{"formula": "P4/mmm TaRu(101) on P-31m SrSb2O6(11-20)", "xc": "ML-r2SCAN+rVV10", "remark": "this method failed a lab check", "W_sep [J/m^2]": 4.01}
{"formula": "C2/m Ga4GeO8(20-1) on C2/m AlNbO4(20-1)", "xc": "ML-r2SCAN+rVV10", "remark": "this method failed a lab check", "W_sep [J/m^2]": 0.55}